Surrogate-model predictions for possibly hypothetical materials:

At the ML-r²SCAN with HSE06's shift level, glassy Si0.41La0.34Hf0.25Ox (remark: a learned potential made the glass; this method failed a lab check) shows a predicted Tauc band gap of 6.08 eV.